Learned estimates of DFT results for real and hypothetical materials (not simulated directly):

formula  space group  theory  excess of the least direct gap over the band gap by DD-r2SCANH [eV]
BaRbF₃  #161  ML-DD-r2SCANH with spin-orbit coupling  0.01
CuBaTlGeSe₄  #82  ML-DD-r2SCANH with spin-orbit coupling  0.08
Ba₄MgSe₅  #82  ML-DD-r2SCANH with spin-orbit coupling  0.03
CaMoO4  I41/a  ML-DD-r2SCANH with spin-orbit coupling  0.02
Sr₂Si₅N₈  #31  ML-DD-r2SCANH with spin-orbit coupling  0.03
Sr3Ga2P4  Pnnm  ML-DD-r2SCANH with spin-orbit coupling  0.00
Rb2KMoOF5  I4mm  ML-DD-r2SCANH with spin-orbit coupling  0.54
Th₂K₂Se₅  #63  ML-DD-r2SCANH with spin-orbit coupling  0.02
copper metastannate  #161  ML-DD-r2SCANH with spin-orbit coupling  0.04
GdSc3O6  Pm  ML-DD-r2SCANH  0.03
OsAg₂H₆  #225  ML-DD-r2SCANH with spin-orbit coupling  0.18
InBiF₄  #8  ML-DD-r2SCANH  0.18
KBaWO4  R-3c  ML-DD-r2SCANH with spin-orbit coupling  0.10
Sb₄B₆O₁₅  #146  ML-DD-r2SCANH  0.13
NbKSe₂  #194  ML-DD-r2SCANH with spin-orbit coupling  0.24
GaY₃O₆  #206  ML-DD-r2SCANH with spin-orbit coupling  0.04